Estimates, from a fitted model

# ML-estimated Debye θ [kelvin]; ML-estimated linear thermal expansion coefficient [×10⁻⁶ K⁻¹]; ML-estimated room-temperature thermal conductivity [W/(m K)]; ML-estimated average atomic volume [Å^3]
SmRh2Ge2 (I4/mmm): 319 11.3 18.4 17.63
BaFe2NiO5 (barium iron nickel oxide): 395 10.8 3.64 12.95
EuTeSe: 185 15.6 2.99 28.0
Ru2TeAs2: 329 9.8 4.99 18.22
AuFeSiV: 266 13.1 7.0 13.32
NbGeRh: 403 8.9 6.4 15.24
Er6CoTe2 (erbium cobalt telluride): 194 13.3 1.68 25.6
Ni0.94Cr0.06: 467 13.2 53 10.96
Bi2PdS (bismuth palladium sulfide): 156 14.2 9.9 23.7
NdSn2Ir2 intermetallic: 216 10.1 17.5 20.6
osmium trioxide: 381 2.5 70 12.65
Na3LiSmIBr6: 159 36.8 0.447 30.4
Ni0.2Au0.8 intermetallic: 190 14.5 101 15.68
Bi2Ru3Se2 (bismuth ruthenium selenide): 208 12.2 2.73 20.0
OHg2: 120 21.6 1.96 19.37
Au0.4Pd0.6Te2 (gold palladium telluride): 187 13.1 10.2 25.4
BaMn2N2 (barium manganese nitride): 375 12.5 3.55 15.59
LaGa3 intermetallic: 287 15.9 22.4 21.6
Bi1.91Pb0.09Pd intermetallic: 152 16.6 14.9 24.6
Rb4MnH6: 200 27.5 1.69 21.9
NdCoGe2 (neodymium cobalt germanide): 324 12.8 17.1 18.43
Ir3Zn2 intermetallic: 315 9.8 44.8 14.09
GdAl intermetallic: 284 13.7 10.5 24.3
Nb0.61W0.39C2 (niobium tungsten carbide): 756 5.8 37.1 9.74
Pd23P6 (palladium phosphide): 239 13.8 22.6 14.34
CaNi2Sb2 (calcium nickel antimonide): 255 16.2 30.3 19.69
La7Rh0.4Ir2.6 (P63mc): 163 12.3 0.71 29.5
Cu2CoAl intermetallic: 449 13.5 58 12.03
Li2Cu4Si4O13: 505 7.8 4.48 10.99
LaNi2SbSn: 273 14.2 17.1 20.0
NdPt2As2 (neodymium platinum arsenide): 232 14.0 13.3 18.47
SnPd5B (tin palladium boride) (P4/mmm): 297 12.3 39.5 14.20